Learned estimates of DFT results for known or invented materials

[ML-r2SCAN] Hf2MgTiNb2B9 (R-3m): lowest plasmon energy = 22.0 eV
[ML-r2SCAN] Nb5As4Se2F6 (P-1): lowest plasmon energy = 13.8 eV
[ML-r2SCAN] tetragonal Ga2Rh4MgY (P4/mmm): lowest plasmon energy = 15.2 eV
[ML-r2SCAN] monoclinic Ir8Ge7B (Pm): lowest plasmon energy = 21.8 eV
[ML-r2SCAN] tetragonal NiIn8Cr8Zn2 (P4/mmm): lowest plasmon energy = 13.1 eV
[ML-r2SCAN] orthorhombic MnNd2C2 (Pnma): lowest plasmon energy = 13.6 eV
[ML-r2SCAN] VRhSn2 (Cmcm): lowest plasmon energy = 16.0 eV
[ML-r2SCAN] tetragonal Pd2Y2La (P42/nnm): lowest plasmon energy = 10.9 eV
[ML-r2SCAN] tetragonal Ga3ScLa3Si2 (I4/mmm): lowest plasmon energy = 13.5 eV
[ML-r2SCAN] cubic PtC (platinum carbide) (Fm-3m): lowest plasmon energy = 12.8 eV
[ML-r2SCAN] orthorhombic ZrTh18C6O4 (Pmm2): lowest plasmon energy = 13.7 eV
[ML-r2SCAN] tetragonal Ga5NiMg (P4/mmm): lowest plasmon energy = 14.3 eV
[ML-r2SCAN] orthorhombic Ir2Pd3Sr8 (Cmmm): lowest plasmon energy = 7.8 eV
[ML-r2SCAN] tetragonal Fe4AlCaSi4 (P4/mmm): lowest plasmon energy = 18.3 eV
[ML-r2SCAN] NdRhIn (P-62m): lowest plasmon energy = 12.8 eV
[ML-r2SCAN] Ti9Au3CN2 (R-3): lowest plasmon energy = 13.7 eV
[ML-r2SCAN] tetragonal Au4In4Sr3Ba (I-42m): lowest plasmon energy = 9.9 eV
[ML-r2SCAN] orthorhombic AuFe2CaO6 (Cmmm): lowest plasmon energy = 4.2 eV
[ML-r2SCAN] monoclinic Mg3Ge4Sn2 (C2/m): lowest plasmon energy = 14.4 eV
[ML-r2SCAN] cubic PdOInSn (F-43m): lowest plasmon energy = 11.2 eV
[ML-r2SCAN] Sc2P4Ga3Al (Pmma): lowest plasmon energy = 17.2 eV
[ML-r2SCAN] orthorhombic ordered In0.25Ga0.75 (Cmcm): lowest plasmon energy = 13.1 eV
[ML-r2SCAN] orthorhombic Co3Hf2Si4 (Cmce): lowest plasmon energy = 20.6 eV
[ML-r2SCAN] YNi4CuIr2 (R-3m): lowest plasmon energy = 14.2 eV